Estimates for ideal, clean interfaces

estimated r2SCAN+rVV10 predicts that cubic Cr(100)/cubic LaB6(111) has a work of separation of 2.07 J/m².
estimated r2SCAN+rVV10 predicts that cubic Al(111)/rhombohedral HgIn(11-20) has a work of separation of 1.17 J/m².
estimated r2SCAN+rVV10 predicts that Immm V3B4(110) on F-43m CdTe(100) (remark: this method failed a lab check: work of separation) has a work of separation of 1.31 J/m².
estimated r2SCAN+rVV10 gives Ca(001) on B-terminated aluminium diboride-type ScB2(0001) (remark: this method has passed no lab check, and failed one on pairs that react) a work of separation of 3.58 J/m².
estimated r2SCAN+rVV10 gives Cmce CoGe2(110) on R-3m Y2C(0001) a work of separation of 3.24 J/m².
estimated r2SCAN+rVV10 gives orthorhombic IrGe(001)/orthorhombic Al4CO4(010) (remark: this method failed a lab check: work of separation) a work of separation of 0.95 J/m².
estimated r2SCAN+rVV10 predicts that Pm-3m MgAg(100) on I4/m Ti5Te4(110) has a work of separation of 0.9 J/m².
estimated r2SCAN+rVV10 predicts that hexagonal TaSi2(10-10)/trigonal SiTe2(0001) has a work of separation of 1.82 J/m².
estimated r2SCAN+rVV10 gives tetragonal NbAs(001)/cubic Co2MnSi(110) a work of separation of 4.3 J/m².
estimated r2SCAN+rVV10 predicts that I4/mcm Co2B(101) on Pn-3m SiC2N4(110) (remark: this method failed a lab check: work of separation) has a work of separation of 0.59 J/m².
estimated r2SCAN+rVV10 gives hexagonal Ti(0001)/cubic Rh2P(110) a work of separation of 4.71 J/m².
estimated r2SCAN+rVV10 predicts that orthorhombic Fe3C(010)/orthorhombic CoB(001) has a work of separation of 4.78 J/m².
estimated r2SCAN+rVV10 gives hexagonal Mg(0001)/cubic Rb2Te(111) (remark: this method failed a lab check: work of separation) a work of separation of 0.31 J/m².
estimated r2SCAN+rVV10 gives hexagonal TaS2(0001)/tetragonal CuGaSe2(101) (remark: this method failed a lab check: work of separation) a work of separation of 0.41 J/m².
estimated r2SCAN+rVV10 gives orthorhombic Hf3AlN(021)/orthorhombic NiB(010) a work of separation of 4.14 J/m².
estimated r2SCAN+rVV10 gives cubic Co2FeAl(110)/rhombohedral KHoS2(10-14) (remark: this method failed a lab check: work of separation) a work of separation of 1.31 J/m².